Approximate values: calculated results with some random noise added.

Here the change in ΔE$_v$ and ΔE$_c$ (Si$_{0.5}$Ge$_{0.5}$ − Ge) for C_Ge or C_Si at the Si$_{0.5}$Ge$_{0.5}$/Ge(001) heterointerface (1.55×10¹⁴ per cm²) (remark: the alloy is an ordered stand-in) is given by approximate r2SCAN as 0.0 eV.
Within the approximate r2SCAN approximation, the change in the band discontinuities ΔE$_v$ and ΔE$_c$ (Al$_{0.5}$Ga$_{0.5}$As minus GaAs) for substitutional Bi on the As site at the Al$_{0.5}$Ga$_{0.5}$As/GaAs(001) interface (1.56×10¹⁴ per cm²) takes the value 0.0 eV.
Our approximate HSE06 estimate of the change in the band discontinuities ΔE$_v$ and ΔE$_c$ (In$_{0.25}$Ga$_{0.75}$N minus GaN) for substitutional Fe on the Ga or In site at the In$_{0.25}$Ga$_{0.75}$N/GaN(0001) heterointerface (2.85×10¹⁴ per cm²) (remark: a nearly equal site gives another shift) is -0.03 eV.
[approximate HSE06] The change in the band discontinuities ΔE$_v$ and ΔE$_c$ (In$_{0.25}$Ga$_{0.75}$N minus GaN) for substitutional Zn on the Ga or In site at the In$_{0.25}$Ga$_{0.75}$N/GaN(0001) heterointerface (2.85×10¹⁴ per cm²) is 0.16 eV.
Modelling substitutional In on the Al or Ga site at the Al$_{0.25}$Ga$_{0.75}$As/GaAs(001) heterointerface (1.56×10¹⁴ per cm²) with approximate r2SCAN, one finds that the change in the band discontinuities ΔE$_v$ and ΔE$_c$ (Al$_{0.25}$Ga$_{0.75}$As minus GaAs) is -0.01 eV.
When substitutional Sc on the Al or Ga site at the AlAs/GaAs(001) heterointerface (0.78×10¹⁴ per cm²) is treated with approximate r2SCAN, the change in the band discontinuities ΔE$_v$ and ΔE$_c$ (AlAs minus GaAs) is 0.01 eV.
Within approximate HSE06, the change in the band discontinuities ΔE$_v$ and ΔE$_c$ (Al$_{0.5}$Ga$_{0.5}$As minus GaAs) for substitutional Bi on the As site at the Al$_{0.5}$Ga$_{0.5}$As/GaAs(001) interface (1.56×10¹⁴ per cm²) comes to about 0.0 eV.
Approximate r2SCAN predicts the change in the band discontinuities ΔE$_v$ and ΔE$_c$ (In$_{0.25}$Ga$_{0.75}$As minus GaAs) for substitutional Sc on the Ga or In site at the In$_{0.25}$Ga$_{0.75}$As/GaAs(001) heterointerface (0.78×10¹⁴ per cm²) to be 0.00 eV.
Evaluating the impurity-induced band-offset change (Ge minus Si) for C substituting for Ge or Si at the Ge/Si(001) heterointerface (0.84×10¹⁴ per cm²) with approximate r2SCAN gives about 0.00 eV.
[approximate HSE06] The impurity-induced band-offset change (Ge minus Si) for Pb substituting for Ge or Si at the Ge/Si(001) heterointerface (1.69×10¹⁴ per cm²) is 0.0 eV.
Density functional theory with approximate HSE06 puts the impurity-induced band-offset change (Ge minus Si) for C in place of Ge or Si at the interface of Ge on Si(110) (1.59×10¹⁴ per cm²) at -0.01 eV.
With the approximate r2SCAN functional, the change in the band discontinuities ΔE$_v$ and ΔE$_c$ (Al$_{0.25}$Ga$_{0.75}$As minus GaAs) for substitutional N on the As site at the Al$_{0.25}$Ga$_{0.75}$As/GaAs(001) interface (1.56×10¹⁴ per cm²) works out to about 0.06 eV.
Checked the approximate r2SCAN change in ΔE$_v$ and ΔE$_c$ (GaAs − Ge) for substitutional C on the Ge site at the GaAs/Ge(110) interface (1.46×10¹⁴ per cm²) and got about 0.03 eV.
Note that the approximate HSE06 change in the band discontinuities ΔE$_v$ and ΔE$_c$ (Al$_{0.25}$Ga$_{0.75}$As minus GaAs) for P in place of As at the interface of Al0.25Ga0.75As on GaAs(001) (1.56×10¹⁴ per cm²) is -0.01 eV.
The change in ΔE$_v$ and ΔE$_c$ (Si$_{0.5}$Ge$_{0.5}$ − Si) obtained with approximate r2SCAN for O as an interstitial at the interface of Si0.5Ge0.5 on Si(111) (1.95×10¹⁴ per cm²) (remark: the alloy is an ordered stand-in) is about -0.02 eV.
